BaMgSn2O7 (space group Amm2) (at 300 K) was studied in ML-r2SCAN+U, where its lattice thermal diffusivity equals 1.94 mm²/s.
LaBiO3 (space group No. 161) (at 300 K) was studied in ML-r2SCAN meta-GGA, where its lattice thermal diffusivity equals 1.14 mm²/s.
Within ML-r2SCAN meta-GGA, CuAl2PS2 (space group I-4m2) (at 300 K) is found to have a lattice thermal diffusivity of 5.2 mm²/s.
Within ML-r2SCAN+U, MgW2O5 (space group Cmcm) (at 300 K) is found to have a lattice thermal diffusivity of 2.77 mm²/s.
Bi2InCrO6 (space group No. 146) (at 300 K) was studied in ML-r2SCAN+U, where its lattice thermal diffusivity equals 1.55 mm²/s.
AgCd2AlTe4 (space group No. 82) (at 300 K) was studied in ML-r2SCAN meta-GGA, where its lattice thermal diffusivity equals 1.67 mm²/s.
Within ML-r2SCAN+rVV10, B24SbAs23 (space group P21/c) (at 300 K) is found to have a lattice thermal diffusivity of 51 mm²/s.
SrMnS2 (space group Cmcm) (at 300 K) was studied in ML-r2SCAN+rVV10, where its lattice thermal diffusivity equals 1.02 mm²/s.